Values estimated by a neural network for materials that may not exist.

ML-r²SCAN+rVV10 with HSE06 band edges gives a Fe dopant on a Cu site (Fe_Cu) in CuTmPbSe3 in #62 (in the growth that favours it most) (remark: further charges may be stable) a defect formation enthalpy with the Fermi energy at midgap of 0.75 eV.
ML-r²SCAN with HSE06 band edges predicts that interstitial As in CdAlSiAs3 in P21 (in the growth that favours it most) (remark: further charges may be stable) has a defect formation enthalpy with the Fermi energy at midgap of 2.64 eV.
ML-r²SCAN with HSE06 band edges predicts that S on N's site in Li7Si2N7O24 in P2/m (in the growth that favours it most) (remark: further charges may be stable) has a defect formation enthalpy with the Fermi energy at midgap of 2.01 eV.
ML-r²SCAN with HSE06 band edges gives a Si dopant on a vanadium site (Si_V) in VInO4 in #13 (in the growth that favours it most) (remark: further charges may be stable) a defect formation enthalpy with the Fermi energy at midgap of 1.75 eV.
ML-r²SCAN+rVV10 with HSE06 band edges predicts that interstitial Cu (Cu_i) in In4CdP4Se in #160 (in the growth that favours it most) (remark: further charges may be stable) has a defect formation enthalpy with the Fermi energy at midgap of 0.90 eV.
an ML model of the study of a defect (r²SCAN, against HSE06's band edges, with one trapped carrier's self-interaction removed) predicts that an I dopant on a Te site (I_Te) in TeSO4 in #9 (remark: further charges may be stable) has a defect formation energy E_f (EF at midgap, most favorable chemical potentials) of 1.36 eV.
an ML model of the study of a defect (r²SCAN, against HSE06's band edges, with one trapped carrier's self-interaction removed) gives interstitial B (B_i) in GeTiO4 in #109 (remark: further charges may be stable) a defect formation energy E_f (EF at midgap, most favorable chemical potentials) of -1.22 eV.
an ML model of the study of a defect (r²SCAN, against HSE06's band edges, with one trapped carrier's self-interaction removed) gives a Rh dopant on a Mg site (Rh_Mg) in Mg2GeO4 in #227 (remark: further charges may be stable) a defect formation energy E_f (EF at midgap, most favorable chemical potentials) of 0.40 eV.
ML-r²SCAN with HSE06 band edges predicts that Ga on Ge's site in La2MgGeO6 in R-3 (in the growth that favours it most) (remark: further charges may be stable) has a defect formation enthalpy with the Fermi energy at midgap of -0.98 eV.
an ML model of the study of a defect (r²SCAN, against HSE06's band edges) gives a Ho dopant on a Li site (Ho_Li) in CdLi2SiS4 in #121 (remark: further charges may be stable) a defect formation energy E_f (EF at midgap, most favorable chemical potentials) of 1.72 eV.
ML-r²SCAN with HSE06 band edges gives Ca on the Te site (Ca_Te) in CaTeF6 in #12 (in the growth that favours it most) (remark: further charges may be stable) a defect formation enthalpy with the Fermi energy at midgap of 0.15 eV.
ML-r²SCAN with HSE06 band edges gives a Li dopant on a Cd site (Li_Cd) in Cd2SO6H2 in #15 (in the growth that favours it most) (remark: further charges may be stable) a defect formation enthalpy with the Fermi energy at midgap of 1.13 eV.